# Surrogate-model predictions for materials that may not exist (not first-principles results)

compound	space group	case	functional	remark	result
junction between Ga$_{0.1875}$Al$_{0.8125}$N and CdO grown on ZnO(0001)	-	-	ML-HSE06+SOC	this method failed a lab check	band offset CBM(CdO) − CBM(Al$_{0.8125}$Ga$_{0.1875}$N) -1.6 eV
MgP$_{2}$Sr$_{2}$	Cmc2$_{1}$	-	ML-r²SCAN+rVV10	-	formation energy per atom -1.3 eV atom⁻¹
Mn$_{2}$N$_{3}$Na$_{2}$(20$\bar{1}$)	C2/m	-	ML-r²SCAN	-	surface energy σ 0.6 J/m²
Co$_{2}$Ge$_{2}$MgO$_{8}$	Pc	-	ML-r²SCAN	-	ion-clamped dielectric constant 5.1
Pd2AgB	R3m	(11-20) surface	ML-RPBE	-	energy of hydrogen adsorption with the revised Perdew–Burke–Ernzerhof (RPBE) functional -0.1 eV
amorphous Ni65Zr28Si7 oxynitride with 6% N	-	-	ML-r²SCAN+rVV10	a learned potential made the glass	gravimetric density 5.3 g/cm3
AgAs$_{2}$In$_{3}$S$_{2}$	P$\bar{4}$m2	-	ML-r²SCANh	-	ion-clamped dielectric constant 9
CsHoZnSe3	Cmcm	-	ML-r²SCAN and r²SCAN+rVV10	-	static relative permittivity 11